## Co<sub>9</sub>Sc<sub>2</sub>Tm (space group R-3m, No. 166)
ML-r2SCAN results
ε<sub>2</sub> at 2 eV excluding the intraband (Drude) term: 23.0

## Mo<sub>3</sub>Ni<sub>11</sub>Ti<sub>9</sub>Sc<sub>3</sub> (space group Pmm2, No. 25)
ML-r2SCAN results
ε<sub>2</sub> at 2 eV excluding the intraband (Drude) term: 22.4

## LaRh5Co (space group P4/mmm)
ML-r2SCAN results
ε<sub>2</sub> at 2 eV excluding the intraband (Drude) term: 24.8

## Mg<sub>4</sub>YCa<sub>3</sub> (space group P4/mmm, No. 123)
ML-r2SCAN results
ε<sub>2</sub> at 2 eV excluding the intraband (Drude) term: 9.7